# Output of a DFT surrogate for real and hypothetical materials (not calculations)

We ran ML-r²SCAN on ZrTiWS7 (space group Pmma) and found that its Poisson's ratio is 0.24.

We ran ML-r²SCAN on La21Mn8C12Ca7 (space group Fm-3m) and found that its C_abs/V of a small sphere in water (400–700 nm) is 21 μm²/μm³.

We ran ML-r²SCAN on thulium stannate (space group Fd-3m) and found that its TD derived from the average phonon frequency is 662 K.

When Sc4W2Sn3N3 (space group C2/c) is calculated with ML-r²SCAN, the E_coh is 5.7 eV atom⁻¹.

We ran ML-r²SCAN on WZnGaC (space group P-3m1) and found that its Poisson's ratio is 0.27.

When Sr3Sn4 (space group Immm) is calculated with ML-r²SCAN, the average sound velocity is 2.3 km s⁻¹.

We ran ML-r²SCAN+rVV10 with HSE06 band edges on a lead (110) contact to boron phosphide (110) (remark: this method failed a lab check) and found that its p-type barrier height is 0.6 eV.

We ran ML-r²SCAN on Ag2Rh3Ga (space group P63/mmc) and found that its reflectance at a wavelength of 550 nm is 62 %.

When ScAl3(BO3)4 (space group C2221) is calculated with ML-r²SCAN, the width of the largest phonon bandgap is 180 cm⁻¹.

When TaRhAu2 (space group Pmma) is calculated with ML-r²SCAN, the predicted Eg (with SOC) is 0.0 eV.

We ran ML-r²SCAN+U on Ac2CuO4 (space group P4/nmm) and found that its E(lowest non-FM order) − E(FM) is -130 meV per magnetic atom.

We ran ML-r²SCAN shifted to the HSE06 gap on FrNpF6 (space group R-3) and found that its RI (long-wavelength limit) is 1.52.